Machine-learning estimates, not calculations

formula  method  remark  work of separation (WoS) [J/m²]
BeTe(110) with a Ca3AsN(100) overlayer  ML-r2SCAN+rVV10  -  0.35
SnSe(111) (Cmcm) with a CaPtO3(010) overlayer  ML-r2SCAN+rVV10  -  1.52
Bi2S3(100) with a body-centered cubic W(110) overlayer  ML-r2SCAN+rVV10  this method failed a lab check: work of separation  2.29
Fm-3m TaN(100) on Cmcm YSi(010)  ML-r2SCAN+rVV10  -  1.73
Hf(10-11) with a DyH2(110) overlayer  ML-r2SCAN+rVV10  -  2.1
Pt3Te4(0001) with a Pt2Te3(0001) overlayer  ML-r2SCAN+rVV10  -  0.55
PdGa(111) with a TiSe2(0001) overlayer  ML-r2SCAN+rVV10  -  1.16
NdHg(110) with a PtIn2(111) overlayer  ML-r2SCAN+rVV10  -  1.74
CaMoO4(101) with an AlN(10-10) overlayer  ML-r2SCAN+rVV10  -  1.38
tetragonal GeO2(100) with a LaGa2(10-11) overlayer  ML-r2SCAN+rVV10  this method failed a lab check: work of separation  1.52
SnO2(101) with a Pt3Si(11-1) overlayer  ML-r2SCAN+rVV10  this method failed a lab check: work of separation  2.66
Fd-3m Si(100) on Fm-3m RbI(110)  ML-r2SCAN+rVV10  -  0.37
Ba2Nb5O9(001) with a WN(10-10) overlayer  ML-r2SCAN+rVV10  -  2.53
Sn(110) with a NbIr(101) overlayer  ML-r2SCAN+rVV10  -  2.49
AlNbO4(001) with a W2C(101) overlayer  ML-r2SCAN+rVV10  this method failed a lab check: work of separation  1.28
hexagonal C(0001) with an In(110) overlayer  ML-r2SCAN+rVV10  -  0.3
HfSi(001) with a Hf3Ge2(110) overlayer  ML-r2SCAN+rVV10  -  3.2
R-3m B13C2(01-12) on Fm-3m Al(100)  ML-r2SCAN+rVV10  -  2.95
R-3m PtCoO2(0001) on Cmcm CaAg(111)  ML-r2SCAN+rVV10  -  4.28
InGaSb2(100) [zincblende (110)] with a LaMg2(100) overlayer  ML-r2SCAN+rVV10  this method failed a lab check: work of separation  1.98
RbO(013) with a MnSb(10-10) overlayer  ML-r2SCAN+rVV10  this method failed a lab check: work of separation  0.35
FeSe2(101) with a ZnGa2Te4(100) overlayer  ML-r2SCAN+rVV10  -  0.49
Fm-3m TiC(100) on Fm-3m Cs2GeF6(110)  ML-r2SCAN+rVV10  this method failed a lab check: work of separation  0.45
SrCl2(110) with a KPrTe2(10-14) overlayer  ML-r2SCAN+rVV10  -  0.49